Rough figures, taken from calculations and perturbed at random

{"compound": "monoclinic hafnium oxide", "space_group": "P2₁/c, No. 14", "system": "Ta(Hf)–Si(Hf) complex", "method": "approximate HSE06", "remark": "some electrons of Si_Hf–Ta_Hf(-2) may be the host's own", "transition level below conduction band (-1/-2) [eV]": 1.05}